Surrogate-model predictions for known or invented materials.

compound, symmetry, theory, interband ε2 (1 eV)
Pt₃Sc₄Si, R3̄m, ML-r2SCAN, 27.0
Sr2Ge3Cu2, P42/nbc, ML-r2SCAN, 21.0
Cu₁₅Sn₄Zn₅, P4/mmm, ML-r2SCAN, 47.0
BaIrP3, P4/nmm, ML-r2SCAN, 12.2
GaNiPdRh, I4̄m2, ML-r2SCAN, 34.0
Ru₂Y₅Zn, I4/mcm, ML-r2SCAN, 42.3
BaFe₉La₅Pd₅, P6/mmm, ML-r2SCAN, 34.6
Tb2Ni2Y, P4/mbm, ML-r2SCAN, 40.1
AuRh₂Se₂, P2₁/m, ML-r²SCAN+rVV10, 25.6
Ge₃SiY₃, C2/m, ML-r2SCAN, 28.0
OPVZr, P4/nmm, ML-r2SCAN, 18.1
Au₂LaMn, Fm3̄m, ML-r2SCAN, 34.4
Rh2BiGe, Immm, ML-r2SCAN, 27.6
Zn6GaMg5, Cmmm, ML-r2SCAN, 47.3
Ba₄GeIr₃, P4/mmm, ML-r2SCAN, 15.4
Ag₂Cu₃Ni₄, P3̄m1, ML-r2SCAN, 32.0